Estimated by a model fitted to DFT

Ga substituting for C adjacent to substitutional S on the C site in 4H-SiC (space group P63mc) was studied in ML-HSE06, where its binding energy in the neutral charge state equals 2.15 eV.

Within estimated HSE06, a nearest-neighbor pair of a Ni atom occupying a Hf site and Mn on the Hf site in monoclinic HfO2 (space group P21/c) is found to have a binding energy (positive if they attract) (Mn_Hf(-3) + Ni_Hf(-3) → Mn_Hf–Ni_Hf(-6)) of -1.36 eV.